At the ML-r²SCAN+rVV10 level, rhombohedral Au2Ni3TiRb6Br18 in R-3, rhombohedral shows a density of 4.87 g/cm³.

According to ML-r²SCAN+U, tetragonal Sr2GeSi2O7 in I4mm, tetragonal has an electron mass (in the ab plane) of 0.76 m_e.

At the ML-r²SCAN level, hexagonal CuAg2Sb in P6_3/mmc, hexagonal shows a Young's modulus of 50 GPa.

According to ML-r²SCAN, ZrTiIr2As2 in Pm has a bulk over shear modulus of 2.41.